According to ML-r2SCAN+rVV10, RbCaScS3 (P21/m) has a mean electron mass of 0.73 electron masses.
According to ML-r2SCAN+rVV10, Mn3K2Po4 (#72) has a mean electron mass of 2.53 electron masses.
According to ML-r2SCAN, SiSnP2Pb2O11 (#188) has a mean electron mass of 0.79 electron masses.
At the ML-r2SCAN level, CaS2 (Pa-3) shows a mean electron mass of 1.98 electron masses.
According to ML-r2SCAN, RuBa2Na3O6 (#12) has a mean electron mass of 8.9 electron masses.
At the ML-r2SCAN level, CaPbF6 (R-3) shows a mean electron mass of 1.08 electron masses.
At the ML-r2SCAN+rVV10 level, TaSbO4F2 (Pnma) shows a mean electron mass of 0.66 electron masses.
According to ML-r2SCAN, InAcO3 (#161) has a mean electron mass of 0.34 electron masses.